| Crystal | Space group | Functional | Result |
|---|---|---|---|
| Ti3ZrC2 | Ama2, #40 | ML-r²SCAN | plasma frequency 3.1 eV |
| Pd8Sb3 | P-3m1, #164 | ML-r²SCAN | plasma frequency 4.1 eV |
| Ti2RuO | Pm-3n | ML-r²SCAN | plasma frequency 4.6 eV |
| Bi2Ge3Te6 | R3m, #160 | ML-r2SCAN+rVV10 | plasma frequency 0.8 eV |
| BaAu3 | R-3m | ML-r²SCAN | plasma frequency 4.1 eV |
| Hf7RbN8 | P-3m1, #164 | ML-r2SCAN, from the Fermi surface | mean plasma energy ħω_p 4.4 eV |
| GaNbSc2N8 | P6/mmm, #191 | ML-r²SCAN | plasma frequency 3.4 eV |
| BaSr3Mg24Zn6Si2 | C2 | ML-r²SCAN | plasma frequency 3.1 eV |
| AuCu4Th | F-43m, #216 | ML-r²SCAN | plasma frequency 2.9 eV |
| Pd2Rh4Hf2B | I4/mmm, #139 | ML-r²SCAN | plasma frequency 3.2 eV |
| Re3Mn4 | I4/mmm | ML-r²SCAN | plasma frequency 3.3 eV |
| LaSe2 | P4/nmm, #129 | ML-r²SCAN | plasma frequency 5.0 eV |